| Crystal | Space group | Theory | Average electron effective mass [mₑ] |
|---|---|---|---|
| Tl₂BiInCl₆ | R3, no. 146 | ML-r2SCAN+rVV10 | 1.0 |